At the ML-r2SCAN+rVV10 level, I-42m Zr3GeO8(001) on F-43m GaP(110), fit 2 shows a shortest nearest-neighbour distance across the interface of 1.9 Å.
According to ML-r2SCAN+rVV10, monoclinic CuAl(001) deposited on half-Heusler LiZnN(110) has a shortest nearest-neighbour distance across the interface of 1.9 Å.
At the ML-r2SCAN+rVV10 level, tetragonal TiGa$_{3}$(101) deposited on γ-Bi$_{2}$MoO$_{6}$(100) shows a shortest nearest-neighbour distance across the interface of 1.8 Å.
According to ML-r2SCAN+rVV10, I41/amd LuVO4(100) on I41/amd TaBO4(100) has a shortest nearest-neighbour distance across the interface of 2.0 Å.
According to ML-r2SCAN+rVV10, Fm-3m Ag(100) on I41md NbP(001) has a shortest nearest-neighbour distance across the interface of 2.7 Å.
According to ML-r2SCAN+rVV10, rhombohedral Al$_{2}$O$_{3}$(01$\bar{1}$2) deposited on orthorhombic PbBi$_{2}$S$_{4}$(001), lattice match 2 has a shortest nearest-neighbour distance across the interface of 2.3 Å.
According to ML-r2SCAN+rVV10, Pnnm Ti2Se(010) on P4/mmm TiAl(001) has a shortest nearest-neighbour distance across the interface of 2.5 Å.
According to ML-r2SCAN+rVV10, orthorhombic RuGa$_{2}$(111) deposited on rock-salt MgO(100) has a shortest nearest-neighbour distance across the interface of 2.1 Å.
At the ML-r2SCAN+rVV10 level, P63/mmc PtSb(10-10) on Pm-3m NiAl(110) shows a shortest nearest-neighbour distance across the interface of 2.5 Å.
At the ML-r2SCAN+rVV10 level, B2 TbMg(100) deposited on rhombohedral LaCuO$_{3}$(01$\bar{1}$2) shows a shortest nearest-neighbour distance across the interface of 2.1 Å.
According to ML-r2SCAN+rVV10, fcc Ag(111) deposited on monoclinic NbAs$_{2}$(10$\bar{1}$) has a shortest nearest-neighbour distance across the interface of 2.5 Å.
According to ML-r2SCAN+rVV10, fcc Ag(110) deposited on rhombohedral InGaZnO$_{4}$(11$\bar{2}$0) has a shortest nearest-neighbour distance across the interface of 2.3 Å.
At the ML-r2SCAN+rVV10 level, cubic RuSi(100) deposited on anti-bixbyite Mg$_{3}$P$_{2}$(110) shows a shortest nearest-neighbour distance across the interface of 2.3 Å.
According to ML-r2SCAN+rVV10, rhombohedral SbI$_{3}$(01$\bar{1}$2) deposited on orthorhombic Na$_{2}$S$_{5}$(011) has a shortest nearest-neighbour distance across the interface of 2.8 Å.
According to ML-r2SCAN+rVV10, Imma SiB3(010) on Pnma ZrPtGe(001), fit 3 has a shortest nearest-neighbour distance across the interface of 2.1 Å.
At the ML-r2SCAN+rVV10 level, TiSi$_{2}$(010) [Cmcm] deposited on anti-Ruddlesden-Popper Ca$_{4}$P$_{2}$O(001) shows a shortest nearest-neighbour distance across the interface of 2.5 Å.